Estimated by a model fitted to DFT

film of InGaP2(112) [zincblende (110)] on cubic La2O3(110) by surrogate r2SCAN+rVV10 → interface separation energy 1.4 J/m2
film of Ti3O(0001) on In2Ge2O7(010) by surrogate r2SCAN+rVV10 (remark: this method failed a lab check: work of separation) → interface separation energy 3.9 J/m2
film of Fe(110) on ZrSi2(010) by surrogate r2SCAN+rVV10 → interface separation energy 4.7 J/m2
Fm-3m Ir(110) on Pm-3m VIr3(100) by surrogate r2SCAN+rVV10 → interface separation energy 6.3 J/m2
Pm-3m MgPd(110) on Im-3m W(111) by surrogate r2SCAN+rVV10 → interface separation energy 3.2 J/m2
film of Pd13Te3(100) on InGaP2(001) [zincblende (100)] by surrogate r2SCAN+rVV10 (remark: this method failed a lab check: work of separation) → interface separation energy 2.4 J/m2
film of Zn(0001) on Ti3B4(001) by surrogate r2SCAN+rVV10 → interface separation energy 2.9 J/m2
film of ThRh3(110) on Pt2Ge(10-11) by surrogate r2SCAN+rVV10 → interface separation energy 3.8 J/m2
film of PrMg(110) on rhombohedral BaTiO3(11-20) by surrogate r2SCAN+rVV10 (remark: this method failed a lab check: work of separation) → interface separation energy 2.2 J/m2
film of VB2(10-12) on YSb(100) by surrogate r2SCAN+rVV10 → interface separation energy 2.5 J/m2
film of Cr3Si(110) on CuAl2(211) by surrogate r2SCAN+rVV10 → interface separation energy 4.4 J/m2
film of TiGa3(112) on HfB12(110) by surrogate r2SCAN+rVV10 → interface separation energy 3.3 J/m2